In place of calculations or measurements, all entries below give a machine-learned model's estimate of what the named method would yield. Some random noise has been added.

For a single Ni interstitial at the HfMo2 (relaxed from COD 1522747)/Si(110) interface (remark: an idealized interface), estimated r2SCAN gives the segregation energy per atom (most stable interface position minus a position inside the semiconductor) as -2.2 eV.
For the amorphous Y2O3/SiGe(001) heterointerface hosting N at a site normally held by Si (remark: an idealized interface; a learned potential made the glass), estimated r2SCAN gives the segregation energy (minimum dopant energy over interface sites minus its energy within the semiconductor) as about -2.13 eV.
Next is In occupying one Si site at the interface between TiAl and Si(001) (remark: an idealized interface), where estimated r2SCAN puts the bulk-to-interface transfer energy (dopant energy at the best interface site minus that in the semiconductor) at -1.5 eV.
The short answer is that the estimated r2SCAN best-site segregation energy for the amorphous Ga0.7La0.3O1.5/Si(001) heterointerface hosting one Mo atom in an interstitial position (remark: an idealized interface; a learned potential made the glass) is -0.05 eV.
Modelling As on a host lattice site at the junction of Sb and Si(110) (remark: an idealized interface) with estimated r2SCAN, one finds that the energy of segregation (dopant at the optimal interface site minus dopant in the semiconductor) is -0.4 eV.
Going by estimated r2SCAN, the energy of segregation (dopant at the optimal interface site minus dopant in the semiconductor) for the Pd_i defect at the interface of Si(001) with an overlayer of Pt2Ge (remark: an idealized interface) should be -1.78 eV.
The solute segregation energy (energy with the dopant at its preferred interface site less that with it in the semiconductor) for an interstitial Ta atom at the interface of Ir on Si(111) (remark: an idealized interface), according to estimated r2SCAN, is -2.08 eV.
Next is an interface between amorphous Zn0.7Zr0.3O1.3 and Si(001) containing an interstitial Cu atom (remark: an idealized interface; a learned potential made the glass), where estimated r2SCAN puts the segregation energy (minimum dopant energy over interface sites minus its energy within the semiconductor) at -1.1 eV.
Going by estimated r2SCAN, the solute segregation energy (energy with the dopant at its preferred interface site less that with it in the semiconductor) for the O interstitial at the interface of Ge(001) with an overlayer of Au2Ga (relaxed from COD 1510410) (remark: an idealized interface) should be about -0.61 eV.
Turning to substitutional Sn on the Si site at the interface that Si(111) forms with YRh (remark: an idealized interface), the estimated r2SCAN interfacial dopant segregation energy amounts to about -0.5 eV.
